{"formula": "orthorhombic ordered Cu3Sn0.5Ge0.5", "sg": "Pmm2, orthorhombic", "xc": "ML-r²SCAN", "interband part of Im ε(ω) at a photon energy of 0.5 eV": 65}
{"formula": "tetragonal La5PSe4", "sg": "I4/mmm, tetragonal", "xc": "ML-r2SCAN+rVV10", "interband part of Im ε(ω) at a photon energy of 0.5 eV": 18}
{"formula": "tetragonal ScMnFeGe2", "sg": "I-4m2, tetragonal", "xc": "ML-r²SCAN", "interband part of Im ε(ω) at a photon energy of 0.5 eV": 35}
{"formula": "orthorhombic V4Mo3Co", "sg": "Pmmm, orthorhombic", "xc": "ML-r²SCAN", "interband part of Im ε(ω) at a photon energy of 0.5 eV": 97}